ML-DFT (r2SCAN) gives Ca2GaMgN [P4/mmm] a reflectance (dip in reflectance) of 26.5 %. ML-r²SCAN+rVV10 predicts that HgMnPoTe [Pbam] has a distance to the next valence band of 0.038 eV. ML-r²SCAN+rVV10 gives Br3Cl3Nb3OS [P3m1] a hole mass (in the ab plane) of 8.8 m_e. ML-DFT (r2SCAN) gives La11NbAl9Zn7Ni12 [P4/mmm] an interband ε2 (0.75 eV) of 46.2. ML-r²SCAN+rVV10 gives SrZnF4(101) (I4_1/a) on MoSe2(0001) (P6_3/mmc) a shortest distance across of 2.91 Å. ML-r²SCAN+rVV10 gives P-6m2 NbN(10-10) on Fm-3m ScAs(100) a contact potential of 1.29 eV. ML-DFT (r2SCAN) gives BiCV3 [Cmmm] an interband ε2 (1.5 eV) of 26.5. ML-DFT (r2SCAN) predicts that CuSi4Zr2 [Cmcm] has an elastic constant (C11) of 257 GPa. ML-r²SCAN with HSE06 band edges gives H at an interstitial site (H_i) in Hf11NiO24 [P-1] (remark: further charges may be stable) a transition level below conduction band (+1/0) of 0.74 eV. ML-DFT (r2SCAN) predicts that CuO8Rb6Si2 [P-1] has a vibrational free energy (298 K) of 9 meV/atom. ML-DFT (r2SCAN) gives Lu3PdY3Zn2 [P-62m] a least unscreened plasma energy over polarisations of 1.76 eV. ML-DFT (r2SCAN) predicts that praseodymium niobate [I4_1/a] (for T = 300 K) has a lattice thermal conductivity in 100 nm grains of 3.01 W/(m K). ML-DFT (r2SCAN) predicts that Al4TaTm5 [P4/mmm] has a resistivity times mean free path of 23.5 ×10⁻¹⁶ Ω m². ML-DFT (r2SCAN) predicts that CoGeTi3 [Cmcm] has an absorption of a small sphere in water (400 to 700 nm) of 11.8 μm²/μm³. ML-r²SCAN+rVV10 shifted to the HSE06 gap gives C9H8F7MoSi [P-1] an onset of direct absorption at 10 per μm of 3.91 eV. ML-DFT (r2SCAN) gives Ca3Ge4Mg7 [C2/m] a lowest plasmon of 12.9 eV. ML-r²SCAN, against HSE06's band edges predicts that a K dopant on a Ba site (KBa) in Ba2C9Sr4 [C2/m] has a defect's deepest level, from the nearer band edge of 0.426 eV. ML-DFT (r2SCAN) predicts that AsNi8Sn2 [P4/mmm] has a resistivity times mean free path along worst axis of 28.1 ×10⁻¹⁶ Ω m². ML-hybrid DFT (HSE06) gives Ba3KNbS6 [R-3c] an estimated least direct gap of 1.93 eV. ML-DFT (r2SCAN) gives Ge5Nb4Pt5 [I-4] an electron mass (in the ab plane) of 0.81 m_e. ML-DFT (r2SCAN) gives Fe6LaSi4 [P-6m2] a permittivity at 633 nm (ε1) of 1.6. ML-r²SCAN+U gives O12SbTc3Ti2 [R-3c] a Debye temperature of 639 K. ML-DFT (r2SCAN) predicts that Ca5Pd5Pt2 [C2/m] has a cohesive energy with spin-orbit coupling of 4.09 eV/atom. ML-r²SCAN and r²SCAN+rVV10 predicts that InLaSe3 [Cmcm] has an electronic polarisability of 23.5 Å³ per formula unit.